Surrogate-model predictions

Calculations on P4/mbm YB4(001) on Pm-3n W(100) with ML-estimated r2SCAN+rVV10 yield a work per unit area to separate the interface into two free surfaces of 5.3 J/m^2.

With ML-estimated r2SCAN+rVV10, we obtain for P-6m2 WC(11-20) on Cmc21 Zn2PN3(100) (remark: this method failed a lab check: work of separation) a work per unit area to separate the interface into two free surfaces of 2 J/m^2.

With ML-estimated r2SCAN+rVV10, we obtain for argon(111) deposited on Sb2Te2Se(0001) a work per unit area to separate the interface into two free surfaces of 0.1 J/m^2.

Calculations on Pm-3m KZnF3(100) on P6/mmm Li3N(11-20) with ML-estimated r2SCAN+rVV10 yield a work per unit area to separate the interface into two free surfaces of 1.9 J/m^2.

Calculations on Im-3m Fe(100) on F-43m InP(100) with ML-estimated r2SCAN+rVV10 (remark: this method failed a lab check: work of separation) yield a work per unit area to separate the interface into two free surfaces of 3 J/m^2.

With ML-estimated r2SCAN+rVV10, we obtain for Nb21S8(110) deposited on aluminum nitride (10-10) (remark: this method failed a lab check: work of separation) a work per unit area to separate the interface into two free surfaces of 2.3 J/m^2.

With ML-estimated r2SCAN+rVV10, we obtain for copper(110) deposited on manganese arsenide (10-11) a work per unit area to separate the interface into two free surfaces of 2.3 J/m^2.

Calculations on calcium(111)/vanadium monoboride (111) with ML-estimated r2SCAN+rVV10 (remark: this method has passed no lab check, and failed one on pairs that react) yield a reversible work per unit area to separate the interface into two free surfaces of 2.4 J/m^2.

Calculations on NdHg(110) deposited on bismuth oxyselenide (103) with ML-estimated r2SCAN+rVV10 (remark: this method failed a lab check: work of separation) yield a work per unit area to separate the interface into two free surfaces of 2.2 J/m^2.

With ML-estimated r2SCAN+rVV10, we obtain for niobium ditelluride (10-1) deposited on hafnium nitride (100) a work per unit area to separate the interface into two free surfaces of 1.1 J/m^2.

With ML-estimated r2SCAN+rVV10, we obtain for Pm-3m MgAu(110) on Pm-3m HfRu(100) a work per unit area to separate the interface into two free surfaces of 3 J/m^2.

With ML-estimated r2SCAN+rVV10, we obtain for lithium oxide (111) deposited on potassium telluride (110) a work per unit area to separate the interface into two free surfaces of 0.3 J/m^2.

Calculations on RbLaO2(10-14) deposited on aluminum phosphide (110) with ML-estimated r2SCAN+rVV10 yield a work per unit area to separate the interface into two free surfaces of 0.9 J/m^2.

With ML-estimated r2SCAN+rVV10, we obtain for cobalt monosilicide (100) deposited on phosphorus(010) (remark: this method failed a lab check: work of separation) a work per unit area to separate the interface into two free surfaces of 1.3 J/m^2.

Calculations on Fd-3m YPt2(110) on Pa-3 SrN2O6(110) with ML-estimated r2SCAN+rVV10 (remark: this method failed a lab check: work of separation) yield a work per unit area to separate the interface into two free surfaces of 1.5 J/m^2.

Calculations on VTc(100) deposited on Ta4N5(100) with ML-estimated r2SCAN+rVV10 yield a work per unit area to separate the interface into two free surfaces of 4.1 J/m^2.

Calculations on platinum silicide (100) deposited on hafnium nitride (100) with ML-estimated r2SCAN+rVV10 yield a work per unit area to separate the interface into two free surfaces of 2.8 J/m^2.

With ML-estimated r2SCAN+rVV10, we obtain for Sr3GeO(010) deposited on triclinic HZO(001) [baddeleyite (001)] a work per unit area to separate the interface into two free surfaces of 1.6 J/m^2.

With ML-estimated r2SCAN+rVV10, we obtain for barium magnesium fluoride (010) deposited on zinc tin phosphide (110) a work per unit area to separate the interface into two free surfaces of 0.6 J/m^2.

Calculations on Im-3m Li(111) on Fddd TiGe2(010) with ML-estimated r2SCAN+rVV10 yield a work per unit area to separate the interface into two free surfaces of 1.9 J/m^2.

With ML-estimated r2SCAN+rVV10, we obtain for dihafnium silicide (001) deposited on iron(100) a work per unit area to separate the interface into two free surfaces of 5.1 J/m^2.

Calculations on lithium(110)/osmium dioxide (110) with ML-estimated r2SCAN+rVV10 (remark: this method has passed no lab check, and failed one on pairs that react) yield a reversible work per unit area to separate the interface into two free surfaces of 2.8 J/m^2.

With ML-estimated r2SCAN+rVV10, we obtain for SrSi6N8(100) deposited on indium arsenide (110) a work per unit area to separate the interface into two free surfaces of 1 J/m^2.

Calculations on bismuth(0001) deposited on indium(001) with ML-estimated r2SCAN+rVV10 yield a work per unit area to separate the interface into two free surfaces of 0.6 J/m^2.